Crystal	Symmetry	Method	Phonon free energy F$_{ph}$(298 K) [meV/atom]
AgEr(CO3)2	C2/c	ML-r2SCAN meta-GGA	65
tetragonal GaOF	P4$_{1}$2$_{1}$2	ML-r2SCAN meta-GGA	40
Zn2GaVN4	I-4	ML-r2SCAN meta-GGA	50
rhombohedral Tm$_{6}$N	R-3m	ML-r2SCAN meta-GGA	-45
orthorhombic TiTe$_{2}$Br$_{12}$	Pnnm	ML-r2SCAN+rVV10	-62
monoclinic Na$_{3}$InCl$_{6}$	P2$_{1}$/c	ML-r2SCAN meta-GGA	-35
BaCa3Mg3ZnO8	R3	ML-r2SCAN meta-GGA	29
orthorhombic InCrS$_{3}$	Pnma	ML-r2SCAN+rVV10	-1
LiErSe2O8	P2/c	ML-r2SCAN meta-GGA	45
orthorhombic RbMnO$_{4}$	Pnma	ML-r2SCAN meta-GGA	19
triclinic Ba$_{3}$Ta$_{2}$O$_{2}$(PO$_{4}$)$_{4}$	P-1	ML-r2SCAN meta-GGA	53
orthorhombic LaYIrO$_{6}$	Pmm2	ML-r2SCAN meta-GGA	30